Rough figures, taken from calculations and perturbed at random

Calculations on gold substituting for silicon in silicon with approximate HSE06 yield a depth of the 0/-1 level below the CBM of 0.19 eV.
With approximate HSE06, we obtain for the nearest-neighbour configuration of one N atom in place of a host O atom and the Al_Ge substitutional defect in α-quartz GeO2 [P3121] (remark: Al_Ge–N_O(+2) has rearranged away from the named sites; the host may rearrange around Al_Ge–N_O(+2)) a distance of the +2/+1 level below the conduction band of 4.08 eV.